At the ML model of a learned potential level, amorphous Ge21Si10Te11Se58 shows a mass density of 3.90 g/cm³.

According to an ML model of a learned potential, amorphous Si55Mg30Al10Ti5 oxide has a mass density of 2.51 g/cm³.

According to an ML model of a learned potential, amorphous As13Te47Se19S21 has a mass density of 4.75 g/cm³.

According to an ML model of a learned potential, amorphous 47.1La2O3·44.1MgO·8.8GeO2 has a mass density of 5.31 g/cm³.

At the ML model of a learned potential level, amorphous 63MgO·30SiO2·7TiO2 shows a mass density of 2.86 g/cm³.

According to an ML model of a learned potential, amorphous Al61Mg18Se14Ti7 oxide has a mass density of 3.19 g/cm³.

At the ML model of a learned potential level, amorphous Si0.77La0.23O1.466N0.279 shows a mass density of 3.43 g/cm³.

At the ML model of a learned potential level, amorphous Si86V14 oxynitride with 20% N shows a mass density of 2.57 g/cm³.

At the ML model of a learned potential level, amorphous La0.41Si0.37Mg0.22O1.088N0.325 shows a mass density of 4.63 g/cm³.

At the ML model of a learned potential level, amorphous Si63Sr24Mg13 oxide shows a mass density of 2.95 g/cm³.

According to an ML model of a learned potential, amorphous As91Y9 oxynitride with 33% N has a mass density of 4.18 g/cm³.

According to an ML model of a learned potential, amorphous Sb oxynitride with 20% N has a mass density of 5.02 g/cm³.

According to an ML model of a learned potential, amorphous 85.7SiO2·14.3Y2O3 has a mass density of 2.91 g/cm³.

According to an ML model of a learned potential, amorphous As75Y25 oxide has a mass density of 3.98 g/cm³.

According to an ML model of a learned potential, amorphous 51SiO2·49MgO has a mass density of 2.60 g/cm³.

At the ML model of a learned potential level, amorphous Sr0.5Si0.35Al0.15O1.108N0.211 shows a mass density of 3.71 g/cm³.